Approximate values from a learned model for known or invented materials (not calculations).

* HfZr2ZnNi2HgMo (space group Cmm2): ML-r2SCAN heat of formation -0.29 eV per atom
* ordered La2Ge0.5Si0.5S (space group Imma): ML-r2SCAN+rVV10 heat of formation -1.68 eV per atom